Values estimated by a neural network for possibly hypothetical materials

compound; space group; functional; result
CaYInAl; F-43m, cubic; ML-r2SCAN meta-GGA; plasma frequency 4.89 eV
LuIrGe; Pnma; ML-r2SCAN meta-GGA; plasma frequency 2.48 eV
La2Zn2S; R-3m, rhombohedral; ML-r2SCAN+rVV10, from the Fermi surface; mean plasma frequency 2.92 eV
Rh2MnGa; P4/mmm, tetragonal; ML-r2SCAN meta-GGA; plasma frequency 3.83 eV
Sc4NiRh3; P4/mmm, tetragonal; ML-r2SCAN meta-GGA; plasma frequency 4.49 eV
MgCoAl3; Pnma, orthorhombic; ML-r2SCAN meta-GGA; plasma frequency 3.96 eV
SnMo4Te5; I4/m, tetragonal; ML-r2SCAN+rVV10; plasma frequency 1.49 eV
ZrTaNb2; P4/mmm; ML-r2SCAN meta-GGA; plasma frequency 6.77 eV
Y4Co4Ge6Pt9; P-4m2, tetragonal; ML-r2SCAN meta-GGA; plasma frequency 2.37 eV
HfVCu2Ge4; P4mm, tetragonal; ML-r2SCAN meta-GGA; plasma frequency 2.73 eV
Pa2AmO6; P-3m1, trigonal; ML-r2SCAN meta-GGA; plasma frequency 0.89 eV
In4Fe5Co3Ni3; Ia-3d, cubic; ML-r2SCAN, from the Fermi surface; mean plasma frequency 4.70 eV
Ca2IrPd3Ge4; P-4m2, tetragonal; ML-r2SCAN meta-GGA; plasma frequency 4.49 eV
ZrTa11Si24; P4/mnc, tetragonal; ML-r2SCAN meta-GGA; plasma frequency 2.74 eV
BaZnInAs2; I-4m2, tetragonal; ML-r2SCAN meta-GGA; plasma frequency 3.35 eV
Y2IrPdN; P4/mmm, tetragonal; ML-r2SCAN meta-GGA; plasma frequency 4.44 eV
YAu5; F-43m, cubic; ML-r2SCAN meta-GGA; plasma frequency 3.82 eV
SrRu4Sn6; I-42m; ML-r2SCAN meta-GGA; plasma frequency 1.33 eV
Sr2Pd3As3; Cmcm, orthorhombic; ML-r2SCAN meta-GGA; plasma frequency 3.11 eV
Rb30Br6Cl9O5; R3m, rhombohedral; ML-r2SCAN+rVV10; plasma frequency 0.50 eV
NbZrIr6; P-6m2; ML-r2SCAN meta-GGA; plasma frequency 4.96 eV
TiNb5Ru9Au15; Pmmn, orthorhombic; ML-r2SCAN meta-GGA; plasma frequency 2.98 eV
Ba2Pd4AuBi3; P-4m2, tetragonal; ML-r2SCAN+rVV10; plasma frequency 3.82 eV
Co3Ni24Ir5W; I-4m2; ML-r2SCAN meta-GGA; plasma frequency 3.17 eV